These calculated values have been blurred a little, so none is exact.

Approximate r2SCAN+rVV10 with HSE06 band edges | the SiO2(101) [P41212]/α-SeO2(100) interface | E_c(film) - E_c(substrate) | 1.18 eV
Note on diffusion of interstitial Sn in garnet Al5O12Y3 (2+ charge state): migration barrier for 3D percolation with approximate DFT-HSE06 is 0.9 eV.
With exchange and correlation described by approximate DFT-HSE06, the (2-/4-) defect level above the top of the valence band for a vacancy on the Zr sublattice (VZr) in O4SiZr (I41/amd) (remark: v_Zr(-4) may not be converged) is 2.39 eV.
Q: What is the approximate DFT-HSE06 binding energy E_b for neutral pair from neutral constituents (energy cost of separating the pair) for F on N's site next to Li on Ga's site in wurtzite GaN (P63mc)? A: about 6.3 eV.
We report the approximate r2SCAN+rVV10 with HSE06 band edges E_c(top layer) - E_c(bottom layer) for WTeSe on PtTe2 as about 0.6 eV.
The approximate DFT-HSE06 number for the (0/-) defect level below the bottom of the conduction band of a Li–vacancy defect pair (LiZn–VZn) in SeZn (remark: Li_Zn–v_Zn can rearrange into a lower defect) is 1.8 eV.
Estimated per-defect segregation energy for the Σ7(123) grain boundary of Mo with one S atom added in cavity no. 1 (approximate LDA (VASP, on a learned potential's structure, mesh ang: 32)): about -2.89 eV.
For reference, the approximate HSE06 + spin-orbit coupling E_v(first layer) - E_v(second layer) for the AlAs–Al0.6875In0.3125P heterointerface (substrate: GaAs(001)) is 0.3 eV.
In the approximate r2SCAN+rVV10 with HSE06 band edges description of the tetragonal AlInP2(112) [zincblende (110)]/cubic In2O3(110) interface, the E_v(film) - E_v(substrate) is about 1.5 eV.
Q: What is the approximate r2SCAN+rVV10 with HSE06 band edges barrier height Φ_Bn for P42/mnm TaO2(100) on P21/c Mg3P2O8(011) (remark: this method failed a lab check: a barrier's change between two metals on one substrate)? A: about 3.26 eV.
The approximate r2SCAN+rVV10 with HSE06 band edges result for the barrier height Φ_Bn of a cubic Ir(111) contact to rhombohedral AlF3(0001) (remark: this method failed a lab check: a barrier's change between two metals on one substrate) is 4.0 eV.
